Estimates for ideal, clean interfaces

| formula | functional | remark | interfacial work of separation [J/m²] |
|---|---|---|---|
| Pm-3m Ni3Ge(111) on R-3m LiCoO2(0001) | ML-r2SCAN+rVV10 | this method failed a lab check: work of separation | 1 |
| Pm-3m VTc(100) on P63mc InN(11-20) | ML-r2SCAN+rVV10 | this method failed a lab check: work of separation | 3.6 |
| Mo3Te4(10-11) on a SrAg5(0001) substrate | ML-r2SCAN+rVV10 | - | 1.3 |
| PdSi(111) on a MgBr2(0001) substrate | ML-r2SCAN+rVV10 | this method failed a lab check: work of separation | 0.3 |
| MoC(11-20) on a Cr(110) substrate | ML-r2SCAN+rVV10 | - | 4.3 |
| P63/mmc Sr(10-10) on I4/mmm La2BiO2(101) | ML-r2SCAN+rVV10 | - | 1.7 |
| NbIr(100) on a NdGa2(0001) substrate | ML-r2SCAN+rVV10 | - | 4.3 |
| SrZrN2(10-14) on a CaSO4(010) substrate | ML-r2SCAN+rVV10 | - | 0.6 |
| ScPt(110) on a Nd2O2S(0001) substrate | ML-r2SCAN+rVV10 | this method failed a lab check: work of separation | 1.5 |
| MnGa(001) on a NbBO4(110) substrate | ML-r2SCAN+rVV10 | this method failed a lab check: work of separation | 2.1 |
| P-3m1 ZrTe2(0001) on P-31m Ta2N(0001) | ML-r2SCAN+rVV10 | - | 1.8 |
| Ti2AlC(0001) on an AgCuS(010) substrate | ML-r2SCAN+rVV10 | this method failed a lab check: work of separation | 3.6 |